Approximate values: calculated results with some random noise added.

For the top of the highest hop in which the guest moves for Mg migration by the vacancy mechanism in BN (F-43m, zinc-blende, on B's site, paired with a vacancy of B, charge -4) (remark: The guest and the vacancy have formal charges of one sign, so they may repel, and be kept together only by the definition), the approximate HSE06 value is 0.6 eV.
Approximate HSE06 predicts the metastable transition level below conduction band (+3/+2) for the B$_{Al}$-Vac$_{Al}$ associate in wurtzite AlN (remark: B_Al–v_Al(+3) can rearrange into a lower defect; the host may rearrange around B_Al–v_Al(+3); B_Al–v_Al can rearrange into a lower defect) to be about 5.07 eV.
For the binding energy (positive if they attract) (between neutral defects) of the Sr$_{La}$-H$_{i}$ associate in rhombohedral LaAlO$_{3}$ (R$\bar{3}$c), approximate HSE06 yields 5.31 eV.
Here the segregation energy (from the interior of Si) for C_Ge or C_Si at the Si$_{0.5}$Ge$_{0.5}$/Si(111) interface (areal density 0.65 × 10¹⁴ cm⁻²) (remark: the alloy is an ordered stand-in) is given by approximate r²SCAN as -0.03 eV.
Turning to the H$_{i}$-O$_{i}$ associate in bixbyite In$_{2}$O$_{3}$ (Ia$\bar{3}$), the approximate HSE06 transition level above valence band (+2/+1) amounts to about 1.14 eV.
The approximate r²SCAN number for the unrelaxed work of separation of AlRe on amorphous SiO2 (remark: a learned potential made the glass) is 0.84 J/m².
The approximate r²SCAN prediction for the migration barrier (in all three dimensions) of antimony interstitial migration in anatase TiO$_{2}$ (q=+5) (remark: In r2SCAN a form with the displaced host atom further from the guest, or the host further rearranged, lies up to 0.4 eV below the lowest compact form) is about 2.67 eV.
Entry for the Vac$_{O}$-Vac$_{O}$ associate in wurtzite ZnO (P6$_{3}$mc): approximate HSE06 transition level below conduction band (+2/0) = 0.3 eV.
Turning to the Ir Σ3(112) GB with interstitial S at site 1, the approximate r²SCAN segregation energy per defect amounts to about -1.1 eV.
For the metastable transition level below conduction band (+2/+1) of interstitial O in HfO2 (Pca21) (remark: the host may rearrange around O_i(+2)), approximate HSE06 yields 4.75 eV.
In the case of Zn on In's site next to a vacancy of P in zinc-blende InP (F-43m), the binding energy (positive if they attract) (Zn_In(-1) + v_P(+3) → Zn_In–v_P(+2)) from approximate r²SCAN is 1.15 eV.
The partition energy (inside Si less inside Si0.75Ge0.25) for Li_i at the Si/Si$_{0.75}$Ge$_{0.25}$(001) heterointerface (areal density 1.66 × 10¹⁴ cm⁻²) (remark: the alloy is an ordered stand-in), according to approximate HSE06, is 0.01 eV.
